To the reader: each result here is what a machine-learned model estimates the named functional would give, not a calculation or measurement. Some random noise has been added.

Evaluating the relaxed work of separation for the Co(0001)-on-ZrO2(101) (tetragonal zirconia structure) interface carrying an amount of Al equivalent to 0.11 ML (remark: not checked against measurements) with ML-r2SCAN gives about 0.9 J/m2.
For the work of separation after relaxation of the Au(111)/lithium niobate-type LiNbO3(11-20) interface after the addition of 2.4 B atoms per square nanometre (remark: not checked against measurements), ML-r2SCAN yields 0.7 J/m2.
Applied to the In(101)/ZrO2(210) (polar orthorhombic hafnia structure) junction incorporating a sheet density of 9.5e14 Cl atoms per cm² (remark: not checked against measurements), ML-r2SCAN gives the relaxed separation work as 0.41 J/m².
When Pt(111) bonded to baddeleyite-type HfO2(001) with an amount of B equivalent to 0.87 ML in between (remark: this method failed a lab check: a work of adhesion's change between two substrates) is treated with ML-r2SCAN+rVV10, the relaxed work of separation (impurity left on the energetically preferred surface) is 2.02 J/m2.
[ML-r2SCAN+rVV10] The relaxed separation work (lower of the values for leaving the impurity on the film or on the substrate) for a layer of Ta(110) on a substrate of Fe2P-type Pd2Si(10-11) with S at a coverage of 0.45 ML sandwiched between them (remark: this method has passed no lab check, and failed one on pairs that react) is 1.4 J/m2.
The short answer is that the ML-r2SCAN+rVV10 relaxed work of separation (impurity left on the energetically preferred surface) for the In(101)/Ta-ended TaN(0001) (tungsten carbide structure) stack with 1.2e15 H atoms per square centimetre between the layers (remark: this method has passed no lab check, and failed one on pairs that react) is 1.1 J/m².
